README: all listed values are machine-learned estimates of what the stated method would give and should not be cited as calculations or measurements. Some random noise has been added.

Our ML-HSE06 estimate of the binding energy (drop in energy from two distant neutral defects to one neutral pair) for the Zn_Ga substitutional defect in the first coordination shell of a single Ti interstitial in zinc-blende GaAs is about 1.9 eV.
Checked the ML-HSE06 pairing energy (isolated neutral defects minus neutral pair, positive if bound) for the 1NN complex of substitutional Pd on the Ge site with one vanadium atom in an interstitial position in Ge (Fd-3m) and got 2.09 eV.
ML-r2SCAN interface segregation energy (referenced to the dopant inside the semiconductor, negative if the best interface site attracts it) for Al (fcc) on Si(111) with an interstitial Zn atom at the interface (remark: an idealized interface): -2.1 eV.
We report the ML-HSE06 neutral-state binding energy for GaP (F-43m) containing an extra Au atom between lattice sites and the B interstitial as nearest neighbours as 1.9 eV.
In ML-r2SCAN, the interfacial segregation energy (energy at the preferred interface site, taking the semiconductor interior as zero) associated with the Fe interstitial at the interface of SiGe3(001) with an overlayer of amorphous ZrO1.71N0.19 (remark: an idealized interface; a learned potential made the glass) is about -0.77 eV.
Going by ML-HSE06, the binding energy (cost of moving the two defects far apart, all species neutral) for the nearest-neighbour pair of Bi substituting for Ge and an interstitial F atom in SiGe, ordered as zinc blende (the real alloy is random) should be about 1.8 eV.
Q: What is the ML-HSE06 pair binding energy (energy of the isolated neutral defects minus that of the neutral pair) for Mo at a site normally held by Si and one Al atom in an interstitial position side by side in Si (Fd-3m)? A: 2.4 eV.
We consider substitutional O on the As site adjacent to Sn occupying one Ga site in zinc-blende GaAs, for which the ML-HSE06 defect binding energy (pair and separate parts all uncharged, positive means bound) is 0.40 eV.
Q: What is the ML-HSE06 total association energy (energy released when the vacancy and all dopants come together, all species neutral) for a cluster of two N and one As substituted next to a vacancy in germanium? A: 4.9 eV.
Next is an extra O atom between lattice sites in the interfacial region of TaPt2/Si(001) (remark: an idealized interface), where ML-r2SCAN puts the interfacial segregation energy (energy at the preferred interface site, taking the semiconductor interior as zero) at -0.5 eV.
Within ML-HSE06, the sequential binding energy (energy with which the preformed neutral cluster holds one further neutral interstitial) for the defect in Ge made by adding a single W interstitial to a monovacancy with one In substituted in its first shell comes to about 2.4 eV.
In ML-r2SCAN, the segregation energy (minimum dopant energy over interface sites minus its energy within the semiconductor) associated with Zn substituting for Si at the junction of Nb2Se (relaxed from COD 2106860) and Si(001) (remark: an idealized interface) is -2.05 eV.
At the ML-HSE06 level, the interstitial-to-cluster binding energy for a vacancy decorated with two P on adjacent substitutional sites in Si (Fd-3m) after capturing the Fe_i defect (remark: all defects neutral) is 3.3 eV.
The ML-r2SCAN+rVV10 value of the relaxed work of adhesion for the interface between Zn(0001) and TiO2(110) (rutile structure) containing 3.9 atoms/nm² of Si (remark: this method failed a lab check: a work of adhesion's change between two substrates) is 1.03 J/m².
For a film of Ni(111) on LaOBr(001) (matlockite structure) with Cl at 1/3 monolayer coverage at the interface (remark: this method failed a lab check: a work of adhesion's change between two substrates), ML-r2SCAN+rVV10 gives the relaxed separation energy per unit area as 0.5 J/m².
Modelling the Pt(001)/LiNbO3(11-20) (lithium niobate structure) stack with an amount of O equivalent to 3/4 ML between the layers (remark: not checked against measurements) with ML-r2SCAN, one finds that the relaxed work of separation (cost per unit area of detaching the film, with the impurity on the more favourable face) is 0.47 J/m².
